Please note that all values here are machine-learned estimates of the indicated method's results, not actual calculations or measurements. Some random noise has been added.

When the Li_{i}–Be_{Cu} pair in Cu2O (dicopper oxide) (Pn-3m) is treated with ML-predicted DFT-HSE06, the binding energy (positive if they attract) (between neutral defects) is about 0.9 eV.
In the case of C on O's site next to Hf on Sc's site in cubic Sc2O3 (Ia-3), the binding energy of the complex (neutral defects, isolated defects minus complex) from ML-predicted DFT-HSE06 is about 3.5 eV.
In the ML-predicted DFT-HSE06 description of a nearest-neighbor Fe_Ga–Ta_i pair in zinc-blende AsGa (F-43m), the binding energy (positive if they attract) (between neutral defects) is 2.49 eV.
With exchange and correlation described by ML-predicted DFT-HSE06, the complex binding energy (neutral defects, energy cost of separating the pair) for the S-Zn pair (S_{i}–Zn_{i}) in zircon (ZrSiO4) is about 3.1 eV.
With ML-predicted DFT-HSE06, the binding energy (positive if they attract) (between neutral defects) for Br on O's site next to interstitial Zn in alpha-SnO (P4/nmm) is -0.5 eV.
For Si on As's site next to interstitial O in zinc-blende GaAs (F-43m), we find the ML-predicted DFT-HSE06 binding energy (positive if bound) for neutral defects to be about 1.3 eV.
Within ML-predicted DFT-HSE06, the pairing energy (neutral pair from neutral constituents, positive = bound) for a Zn-site vacancy next to a P substitutional on Zn (VZn–PZn) in ZnTe (zinc telluride) comes to 2.2 eV.
For Si on O's site next to interstitial Li in HfO2 (Pca21), we find the ML-predicted DFT-HSE06 binding energy E_b for neutral defects (> 0 is attractive) to be 2.2 eV.
We report the ML-predicted DFT-HSE06 E_bind for neutral pair from neutral constituents (energy cost of separating the pair) for a complex of zinc on the zirconium site and interstitial nickel (Zn_{Zr}–Niᵢ) in monoclinic zirconia as 5.4 eV.
The binding energy (energy released on pairing) for neutral pair from neutral constituents obtained with ML-predicted DFT-HSE06 for interstitial vanadium paired with substitutional Ta on the Hf site in HfO$_2$ (Pca2$_1$) is 0.80 eV.
Turning to H on Se's site next to interstitial Pt in 2H-WSe2 (P63/mmc), the ML-predicted DFT-HSE06 Eb for neutral defects (positive = bound) amounts to 2.07 eV.
In ML-predicted DFT-HSE06, the complex binding energy for neutral pair from neutral constituents (isolated defects minus complex) associated with the (As_O–Cr_Cu) defect complex in cuprite (dicopper oxide) is 1.5 eV.
For a vanadium interstitial defect adjacent to Ru substituting for Mo in 2H-molybdenum disulfide (P63/mmc), the binding energy Eb for neutral pair from neutral constituents (positive means attraction) at the ML-predicted DFT-HSE06 level of theory is about 2.13 eV.
Within the ML-predicted DFT-HSE06 approximation, the binding energy (positive if they attract) (between neutral defects) for the P-Si pair (PS–SiS) in 2H-MoS$_{2}$ (#194) takes the value 0.3 eV.
With exchange and correlation described by ML-predicted DFT-HSE06, the pairing energy for neutral defects (energy cost of separating the pair) for a complex of bismuth substituting for zinc and selenium substituting for oxygen (BiZn–SeO) in B4 ZnO is -0.3 eV.
Our ML-predicted DFT-HSE06 estimate of the binding energy of the complex (isolated defects minus complex) for neutral pair from neutral constituents for a complex of a Ti vacancy and P at the Ti position in anatase (O₂Ti) is about 3.11 eV.
In ML-predicted DFT-HSE06, the E$_{bind}$ (positive means attraction) for neutral pair from neutral constituents associated with the Ru-Ca pair (Ru$_{\mathrm{Sr}}$–Ca$_{\mathrm{Ti}}$) in tetragonal strontium titanate is 2.9 eV.
The ML-predicted DFT-HSE06 functional places the binding energy (drop in energy from two distant neutral defects to one neutral pair) for one Fe atom in place of a host Mo atom in the first coordination shell of Na at a site normally held by Mo in single-layer MoSe2 at 0.9 eV.
